Estimates, from a fitted model

Columns: ML-estimated band-gap energy [eV]; ML-estimated heat conductivity [W/m·K]
KZnPS4 (P2_1/c), 3.51, 1.4
Zn0.97Al0.03O, 3.35, 24
RbSmGe0.9Sn0.1Se4 (P212121), 2.14, 0.74
Bi2SeS2 (R-3m), 0.49, 1.1
Sn3PO5Cl0.01F0.99, 3.63, 1.6
Cs2PdSe2, 1.57, 1.0
P2H, 2.38, 6.6
Dy0.2Ho1.8Ru2O7, 0.64, 3.1
K3In3Ag16Se14, 1.12, 0.25
LaYSe3, 1.57, 1.2
Sn0.84Cu0.16S2, 1.41, 2.0
KYIr2S6, 1.26, 3.2
SrLiP, 2.10, 3.5
Ba0.3Sr0.7La2Sc2O7, 5.35, 2.1
KI3N6C8 (Pm-3m), 4.32, 2.4
GaHgSbSe, 0.39, 1.8
LiIn0.8Y0.2Si2O6, 5.77, 4.2
Ba2V2.25Sc0.75Se5O18, 2.57, 1.2
K0.01Ag1.99Te4O9 (Pccn), 3.22, 1.1
CsScTe2 (R-3m), 1.77, 1.2
Cs0.06Cu1.94HgSnS4, 0.97, 1.6
BaHf0.04Zr0.96O3, 4.80, 6.0
InSnSbSe, 0.27, 2.0
Pd2NCl, 1.12, 7.6